Estimated by a model fitted to DFT

sinoite (Si2N2O), complex of Cl in place of one O atom and Sc at a Si site by ML-HSE06 -> pair binding energy at total charge 0 1.44 eV
LaAlO3, diffusing N interstitials in charge state -1, rhombohedral by surrogate HSE06 -> migration barrier 1.43 eV
ZnS in F-43m, As migration by the vacancy mechanism, zinc-blende, on Zn's site, paired with a vacancy of Zn, charge -1 by surrogate r2SCAN -> energy barrier for diffusion (excluding formation) 1.92 eV
monoclinic ZrO2 in P21/c, one N atom in an interstitial position adjacent to Sc occupying one Zr site by ML-HSE06 (remark: shallow levels aren't counted) -> energy of the +2/+1 transition above the valence band top 1.39 eV
4H-SiC, N_C substitution paired with an extra, interstitial Cl atom by estimated HSE06 -> defect-pair binding energy for N_C(+1) + Cl_i(-1) → N_C–Cl_i(0) 1.16 eV
tetragonal SnO, Ba atom occupying a Sn site next to substitutional N on the O sublattice by ML-HSE06 -> binding energy when E_F lies at mid-gap -0.15 eV
theta-Al2O3, Li at an interstitial site paired with substitutional Ca on the Al site at nearest-neighbour distance by ML-estimated HSE06 -> binding energy (attraction positive) for Ca_Al(+1) + Li_i(+1) → Ca_Al–Li_i(+2) -0.04 eV
rutile SnO2 in P42/mnm, Si_Sn substitutional defect as a nearest neighbour of Mg occupying one Sn site by ML-predicted HSE06 -> charge-neutral pair binding energy 0.93 eV
wurtzite GaN in P63mc, nearest-neighbor pair of Li in place of one Ga atom and a Cl_N substitution by estimated HSE06 -> complex binding energy with E_F at the valence band's top 1.48 eV
cubic Y2O3, 1NN complex of substitutional Hf on the Y site with Cd occupying one Y site by estimated HSE06 (remark: shallow levels aren't counted) -> ε(+2/+1) above the valence band maximum 0.5 eV
zinc-blende BAs, extra Cu atom between lattice sites immediately neighbouring Na occupying one B site by estimated HSE06 -> binding energy (positive if they attract) (Fermi level at the conduction band's bottom) 1.34 eV
HfZrO4 in Pc, Cu occupying one Hf site and Mg substituting for Zr on neighbouring sites, an ordered alloy by ML-estimated HSE06 -> binding energy (positive if they attract) (Cu_Hf(0) + Mg_Zr(0) → Cu_Hf–Mg_Zr(0)) 1.38 eV
InGaZnO4 in P2/m, Sn on In's site next to interstitial vanadium (V, which isn't a vacancy), an ordered alloy by ML-predicted DFT-HSE06 -> binding energy E_b (Fermi energy at the conduction band edge, positive means attraction) 0.02 eV
diamond cubic Si in Fd-3m, Fe on Si's site next to interstitial H by ML-HSE06 -> binding energy, neutral complex from neutral partners 0.98 eV
zircon, ZrSiO4, Ba on Zr's site next to Mg on Zr's site by surrogate HSE06 (remark: shallow levels aren't counted) -> (-2/-3) level measured from the valence band maximum 2.3 eV
monoclinic HfO2, P on Hf's site next to interstitial Ni by ML-predicted HSE06 -> binding energy (positive if they attract) (between neutral defects) 1.39 eV